- platinum sesquisulfide (space group C2/m), sulfur vacancy (V_S) diffusion, ion charge: -2, path: the easiest: ML-HSE06 on a learned potential's paths activation barrier for hopping 1.49 eV
- strontium zirconium oxide (space group Pm-3m), strontium interstitial migration, ion charge: 2, path: the easiest: ML-HSE06 on a learned potential's paths activation barrier for hopping 1.03 eV
- Mg₃BiN (space group Pm-3m), magnesium vacancy (V_Mg) diffusion, ion charge: 2, path: the easiest: ML-r²SCAN on a learned potential's paths activation barrier for hopping 0.83 eV
- CaSr3Ti4O12 (space group P4/mmm), Ca migration by the vacancy mechanism, charge: 2, path: the easiest: ML-r²SCAN on a learned potential's paths activation barrier for hopping 3.63 eV